A fitted model's guesses for materials that may not exist:

[ML-r2SCAN] ZrO2 covered by crystalline W3Zr, interfacial oxygen 4.5 nm⁻² (remark: a learned potential made the glass; this method failed a lab check): effective metal work function = 3.9 eV
[ML-r2SCAN] LiYSeS in No. 146: modulus of rigidity = 30 GPa
[ML-PBEsol] Sc4Au3Cu16 in No. 123: modulus of rigidity = 46 GPa
[ML-HSE06] CuAlTeS in Cc, S on Al's site (remark: further charges may be stable): (−1/0) charge transition level above the VBM = 0.7 eV
[ML-r2SCAN+U+rVV10] KLi2YAl2V8Mg14O46 in P1: predicted band gap Eg = 2.8 eV
[ML-r2SCAN+U] C12H18O2 in No. 2 (remark: without LO-TO splitting): highest-frequency Γ mode without LO–TO splitting = 3142 cm^-1
[ML-r2SCAN] amorphous Cu82W10P8 (remark: a learned potential made the glass; the modulus is about 15% above a fully relaxed glass's): elastic modulus = 97 GPa
[ML-HSE06 + SOC] In0.6875Al0.3125As0.1875P0.8125/GaAs1−xSbx (x = 0.5625) on a (001) InP substrate (remark: this method failed a lab check): conduction band lineup (second layer measured from the first layer) = -0.1 eV
[an ML model of the study of adsorption in HSE06+D4 (starting from r2SCAN's structures)] KGdNiO3(023) slab in No. 63: HSE06-D4 adsorption energy of CO = -1.0 eV
[ML-r2SCAN] Mn2PtAl in P4/mmm: plasma frequency ωp = 4.0 eV
[ML-r2SCAN+U] PoVF6(111) slab in No. 225, from the bulk band edges: valence band maximum below the vacuum level = 5.1 eV
[ML-HSE06] Ca2O(O2) in No. 13, (11-1) facet, from the bulk band edges: valence band maximum below the vacuum level = 5.2 eV